{"compound": "CaTc2AsO4", "space_group": "C2", "method": "ML-r2SCAN+U and HSE06", "largest longitudinal e [C/m²]": 1.3}